ML estimates for known or invented materials:

[ML-r²SCAN+rVV10 shifted to the HSE06 gap] Cs2Ag2CdAs2 (C2/m): refractive index at 589 nm for light polarized along c = 3.2
[ML-r²SCAN+rVV10 shifted to the HSE06 gap] tetragonal Li1 Te4 Y1 (#125): refractive index at 589 nm for light polarized along c = 3.1
[ML-r²SCAN shifted to the HSE06 gap] hexagonal Cu1 Lu1 O2 (#194): refractive index at 589 nm for light polarized along c = 2.1
[ML-r²SCAN+U+rVV10 shifted to the HSE06 gap] orthorhombic Br5 Rb2 Sc1 (#47): refractive index at 589 nm for light polarized along c = 1.8